Crystal & Functional & Remark & Elastic modulus [GPa] \\
\hline
non-crystalline Ge0.42Se0.38Sb0.2 & ML-r2SCAN+rVV10 & a learned potential made the glass & 34.0 \\